Machine-learning estimates, not calculations

zinc-blende SiGe [F-43m], Zn_Si substitutional defect and a vacancy left by a missing Ge atom on neighbouring sites, an ordered alloy by surrogate HSE06 (remark: shallow levels aren't counted) -> depth of the -1/-2 level below the CBM 0.53 eV